Estimated by a model fitted to DFT

Formula & Symmetry & Case & Functional & Association energy for Se_O(+6) + Sn_Hf(0) → Se_O–Sn_Hf(+6) [eV] \\
\hline
monoclinic HfO2 & P21/c & Se_O-Sn_Hf pair & estimated HSE06 & 0.3 \\